Machine-learning estimates, not calculations

According to ML-predicted HSE06, sodium replacing a silicon atom paired with a Ni_i interstitial in hafnon, HfSiO4 has a complex binding energy for total charge +2 of 2.35 eV.
At the ML-estimated HSE06 level, a nearest-neighbor pair of interstitial lithium and an As_Si substitution in diamond cubic Si [Fd-3m] shows a binding energy of the 0 complex of 0.04 eV.
According to ML-predicted HSE06, La substituting for Ga adjacent to one Be atom in place of a host In atom in InGaZnO4 [P2/m] (an ordered alloy) (remark: shallow levels aren't counted) has a ε(0/-1) referenced to the valence band edge of 1.07 eV.
At the estimated HSE06 level, Si at a site normally held by Y and C substituting for O side by side in cubic Y2O3 [Ia-3] shows a binding energy (positive if they attract) (C_O(+6) + Si_Y(+1) → C_O–Si_Y(+7)) of 0.84 eV.
According to ML-estimated r2SCAN, interstitial Ta diffusion in Al2O3 [C2/m] (θ-phase, charge +3) has a migration barrier of 1.69 eV.
At the surrogate HSE06 level, the C_Si-Li_i complex in α-quartz SiO2 shows a binding energy (positive if they attract) (between neutral defects) of 1.89 eV.
At the surrogate HSE06 level, Nb on In's site next to S on P's site in ZB InP shows a binding energy (attraction positive) for Nb_In(0) + S_P(+1) → Nb_In–S_P(+1) of 0.35 eV.
At the ML-estimated HSE06 level, Cr atom at an interstitial site [0] in ZnO [P63mc] (wurtzite) shows an energy barrier for diffusion (excluding formation) of 1.06 eV.
At the estimated HSE06 level, the As_Sc-W_Sc complex in bixbyite Sc2O3 shows a pair binding energy (As_Sc(0) + W_Sc(+1) → As_Sc–W_Sc(+1)) of 0.65 eV.
According to ML-predicted HSE06, a nearest-neighbor pair of a Be atom at an interstitial site and Be at a Ca site in fluorite CaF2 (remark: shallow levels aren't counted) has a depth of the +3/+2 level below the CBM of 9.24 eV.
At the ML-HSE06 level, Mo on Hf's site next to Te on O's site in polar orthorhombic HfO2 [Pca21] (remark: shallow levels aren't counted) shows a ε(+2/+1) referenced to the valence band edge of 2.88 eV.
According to ML-estimated HSE06, C substituting for Be next to interstitial Cl in wurtzite BeO [P63mc] (remark: shallow levels aren't counted) has a E(+2/+1) − E_VBM of 3.13 eV.